Neural-network predictions for real and hypothetical materials:

Ce₃OsSi₆Ta₁₅ (102) in F222 by ML-r²SCAN -> surface energy γ 2.3 J m-2
Ge₂NaO₆V in C2/c by ML-r²SCAN (remark: without LO-TO splitting) -> top zone-centre optical mode 892 cm-1
potassium zirconium oxide (K₄Zr₅O₁₂) in P3̄m1 by ML-r²SCAN -> modulus of rigidity 62 GPa
amorphous Ni47Al45Si8 by ML-r²SCAN (remark: a learned potential made the glass; the modulus is about 15% above a fully relaxed glass's) -> Young's modulus E 141 GPa
CaSiSnO5 in Pna21 by ML-r²SCAN -> ion-clamped dielectric constant 3.2
AcLaO₂Te (130) in Pmmn by ML-r²SCAN+rVV10 -> ionization energy 3.7 eV
magnesium iridium fluoride (MgIrF₆) in R3̄, (101̄1) face, from the bulk band edges by ML-HSE06 -> ionization energy 9.0 eV
barium lead tin oxide (Ba₃PbSn₁₂O₁₆) in P6̄ by ML-r²SCANh -> estimated Eg 2.6 eV
Mg-Ag-Be compound Mg₂Ag₃Be in P4₃32, (110) face by ML-r²SCAN -> WF 4.0 eV
francium cerium titanium oxide (Fr₂Ce₂Ti₃O₁₀) in Cmce, (010) face by ML-r²SCAN -> surface energy γ 0.1 J m-2
amorphous Si₁₇As₉Te₅₃S₂₁ (at.%) by ML-r²SCAN+rVV10 (remark: a learned potential made the glass) -> volumetric mass density 4.3 g/cm^3
amorphous SiO₂/HfO₂ interface with 3.6×10¹⁴ cations per cm² (50% Nb, 50% La) added as an oxide layer by ML-r²SCAN (remark: a learned potential made the glass; this method failed a lab check; the HfO2 is largely crystalline) -> Vt shift -0.37 V
Hf-Sc-Ga compound HfSc₂Ga₅ in I4/mmm by ML-r²SCAN, from the Fermi surface -> average unscreened plasma frequency 4.7 eV
Co-Au-Al compound Co₂AuAl in Fm3̄m by ML-r²SCAN (remark: without LO-TO splitting) -> top zone-centre optical mode 290 cm-1
potassium cadmium iodide (K₄CdI₆) in P4/mnc by ML-HSE06 -> ion-clamped dielectric constant 3.3
Cu₃Au(111)/Pd₂Si(112̄1) interface by ML-r²SCAN+rVV10 (remark: this method failed a lab check) -> work of separation 2.8 J m-2
amorphous SiO₂–MgO–TiO₂ (60 mol% SiO₂, 34 mol% MgO, 6 mol% TiO₂) by ML-r²SCAN (remark: a learned potential made the glass) -> estimated energy gap including band tails 3.3 eV
Al-Ir-Pd-Sn compound Al₄IrPd₂Sn in R3̄m by ML-r²SCAN -> modulus of rigidity 45 GPa
lanthanum iron silicide (LaFeSi) in P6̄m2, La_Si–Si_La double antisite, charge: 0 by ML-r²SCAN -> ΔE for site exchange of a nearby atom pair 3.9 eV
amorphous Al75Ca14Si11 oxide by ML-r²SCAN+rVV10 (remark: a learned potential made the glass) -> Young's modulus E 121 GPa
Ir₃Nb–Al₂O₃ interface, with 2 O/nm² at the interface by ML-r²SCAN (remark: a learned potential made the glass; this method failed a lab check) -> effective work function 4.9 eV
amorphous W₆As₈Se₈₆ (at.%) by ML-r²SCAN (remark: a learned potential made the glass) -> total dielectric constant (electronic + ionic) 9
tetragonal ZrO₂(001)/rhombohedral LaCuO₃(011̄2) interface by ML-r²SCAN+rVV10 (remark: this method failed a lab check) -> work of separation 2.1 J m-2
AlHS₂ in Pnma by ML-r²SCAN -> static dielectric constant ε0 9
strontium manganese phosphide (Sr₅Mn₁₄P₁₀) in Fmmm, (012) face by ML-r²SCAN -> surface energy γ 1.0 J m-2
aluminum germanide (Al₅Ge) in Cmmm by ML-r²SCAN -> plasma frequency ωp 9.9 eV
monolayer arsenene on a TiC(100) electrode by ML-r²SCAN+rVV10 -> unrelaxed W_sep 0.6 J m-2
B₁₄ClH₁₅N₂ in P2₁ by ML-r²SCAN+rVV10 -> average electron effective mass 7 m_e
V-Au compound VAu in P4₂nm, single Au ↔ V site swap, charge: 0 by ML-r²SCAN -> ΔE for site exchange of a nearby atom pair 1.1 eV
P4/mmm TiAlN2(001) [rock salt (100)] on Pnma ScAlO3(110) by ML-r²SCAN+rVV10 with HSE06 band edges (remark: this method failed a lab check) -> n-type Schottky barrier height 1.7 eV
a-SiO₂/a-HfO₂ (oxide layer: 50% Lu + 50% In) by ML-r²SCAN (remark: a learned potential made the glass; this method failed a lab check; the HfO2 is largely crystalline) -> Vt shift -0.17 V
barium gallium nitride (Ba₆GaN₅) in P6₃/mcm by ML-r²SCAN+rVV10 -> modulus of rigidity 18 GPa